Output of a DFT surrogate.

Ca5Nb4Sb6Pd3O23 [F222, no. 22] by ML-r2SCAN → electron Fröhlich coupling constant 2.15
V14MoIr [P4/mmm, no. 123] by ML-r2SCAN → spin polarization of the density of states at the Fermi level -15 %
Pd4Cu4Ir [I4/mmm] by ML-r2SCAN → stiffness coefficient c66 30.0 GPa
WNiCu2 [P31m, no. 157] by ML-r2SCAN → Im(ε) at 633 nm 25.2
In3GaGe2 [Pmc2_1, no. 26] by ML-r2SCAN+rVV10 → ε″ (interband, 0.5 eV) 101
(31-1)-oriented BaSrMg2Se4 surface [P2/m, no. 10] by ML-r2SCAN+rVV10 → filled surface-state level above Ev 0.157 eV
CeMg16Si7O32 [P-43m, no. 215] by ML-r2SCAN shifted to the HSE06 gap → photon energy at which the direct absorption coefficient reaches 1 μm⁻¹ 3.73 eV
DyHBr2 [P6_3/mmc, no. 194] by ML-r2SCAN and r2SCAN+rVV10 → reflectance R (hν < Eg) 0.120
Ra2Si [Pnma, no. 62] by ML-r2SCAN shifted to the HSE06 gap → photon energy at which the direct absorption coefficient reaches 10 μm⁻¹ 1.04 eV
Ca2Ni2O7 [Imma] by ML-r2SCAN+U → F_vib(100 K) 66.3 meV atom⁻¹
CrNiN [Pc, no. 7] by ML-r2SCAN → magnitude of the spin polarisation of the Fermi-level density of states 0.6 %
CsTbBeTe3 [Cmcm, no. 63] by ML-r2SCAN+rVV10 and r2SCAN → binding energy of the hole polaron 29 meV
C13H23BrS [P2_1, no. 4] by ML-r2SCAN+rVV10 → atomization energy per atom 4.30 eV atom⁻¹
Y9Mn4In9Pd8Rh3 [P4mm, no. 99] by ML-r2SCAN → reflectivity at 450 nm 46.9 %
Bi2MgCrO6 [P-1, no. 2] by ML-r2SCAN → spin-wave bandwidth 11.7 meV
K2RhAuH6 [P-3m1] by ML-r2SCAN + spin-orbit coupling → conduction-electron spin splitting 0.0 meV
Fe6Co2Ag27Mo4Ir9 [P4/nmm, no. 129] by ML-r2SCAN → ρ 12.1 g/cm3
BaCa(CO3)2 [Pmc2_1, no. 26] by ML-r2SCAN → splitting of the top two valence bands 0.015 eV
Y5Pt3C4 [P4/mbm, no. 127] by ML-r2SCAN → F_vib(600 K) -117 meV atom⁻¹
ScGaMoO6 [P-31c, no. 163] by ML-r2SCAN → gap to the next-higher conduction band 0.06 eV
film of hexagonal Al5C3N(0001) on hexagonal MoTe2(0001) by ML-r2SCAN+rVV10 → potential step due to the interface dipole -0.10 eV
Zn2Sn2Sb3N [C2, no. 5] by ML-r2SCAN+rVV10 → atomization energy per atom 2.92 eV atom⁻¹
C13H23BrO [P2_1, no. 4] by ML-r2SCAN+rVV10 shifted to the HSE06 gap → predicted optical absorption onset relative to Eg 0.080 eV
MnRuPt2 [P4/mmm, no. 123], neutral vacancy on the Pt sublattice (V_Pt), under platinum-rich conditions by ML-r2SCAN → Δμ_tot 0.06 Bohr magnetons